Output of a DFT surrogate (not calculations)

Formula	Method	Remark	low-frequency dielectric constant
amorphous Si61B20La19 oxide	ML-r2SCAN meta-GGA	a learned potential made the glass	7.00